Learned estimates of DFT results (not calculations):

With ML-HSE06+SOC, we obtain for the InₓAl₁₋ₓN (x = 0.0625)–InₓAl₁₋ₓN (x = 0.25) heterointerface on GaN(101̄0) (remark: this method failed a lab check) a valence band offset (In₀.₀₆₂₅Al₀.₉₃₇₅N relative to In₀.₂₅Al₀.₇₅N) of -0.3 eV.
Calculations on ScHf₆N₈ (scandium hafnium nitride) [Fm3̄m, cubic] with ML-r²SCAN yield a Drude plasma frequency of 5.5 eV.
With ML-HSE06+SOC, we obtain for the ZnO–InₓGa₁₋ₓN (x = 0.0625) heterointerface on ZnO(0001) (remark: this method failed a lab check) a conduction band offset (In₀.₀₆₂₅Ga₀.₉₃₇₅N relative to ZnO) of 0.1 eV.
Calculations on K₂BaBiH (potassium barium bismuth hydride) [P4/mmm, tetragonal] with ML-r²SCAN yield a predicted band gap of 0.8 eV.
With ML-r²SCAN+rVV10 with HSE06 band edges, we obtain for Pt(001)/MgO(001) an n-type SBH of 4.2 eV.
With ML-r²SCAN, we obtain for amorphous Ga₀.₂₇Si₀.₀₆Te₀.₃₃Se₀.₃₄ (remark: a learned potential made the glass) a zero-frequency dielectric constant of 14.
Calculations on Na₄CaAsP [R3̄m, rhombohedral] with ML-r²SCAN yield a clamped-ion dielectric permittivity ε(∞) of 6.3.
Calculations on a (001)-oriented surface of CuCd₂F₅ (copper cadmium fluoride) [Cmcm, orthorhombic] with ML-r²SCAN yield a valence band maximum below the vacuum level of 5.4 eV.